Estimates, from a fitted model

# ML-estimated linear thermal expansion coefficient [10⁻⁶/K]; ML-estimated formation energy [eV/atom]; ML-estimated melting temperature [kelvin]; ML-estimated Debye temperature Θ_D [K]
Sr3CdV2O9 = 10 -2.79 1679 379
KRb4GaPt2Se6 = 30 -1.03 1022 149
Fe5Mo18O28 = 8 -1.70 1644 427
Eu2Zn3CdSb3P = 14 -0.64 1214 213
Co0.89Y0.11O = 11 -1.59 1702 487
LaSClO3 = 16 -2.53 1158 311
LaGeO3F = 9 -3.13 1689 397
Zr2YbS = 11 -1.14 1869 259